Mn2TiTcO6 (Pc), technetium–manganese anti-site defect pair, charge: 0 by ML-r2SCAN+U -> E_f (close antisite pair) 0.94 eV
crystalline TcV/amorphous ZrO2 by ML-r2SCAN (remark: a learned potential made the glass) -> unrelaxed W_ad 3.13 J/m²
Tm9Zr14Ga3B6O3 (Pm-3m) by ML-r2SCAN -> compression modulus 113 GPa
AgPtAsS2 (Cmc2_1), (110) surface plane by ML-r2SCAN+rVV10 -> VBM depth below vacuum 5.35 eV
Zr3Al2Ge4 (P2_1/c), (110) surface plane by ML-r2SCAN -> work function φ 4.10 eV
La3Mg6Ag2Si3 (P6_3/m), (11-20) surface plane by ML-r2SCAN -> surface formation energy 0.99 J/m²
ThCr2Si2-type ScCo2Si2 by ML-r2SCAN (remark: without LO-TO splitting) -> ω_max(Γ) 485 cm⁻¹
SiIr2 (I4/mmm) by ML-r2SCAN+rVV10 -> predicted VBM–CBM gap 0.00 eV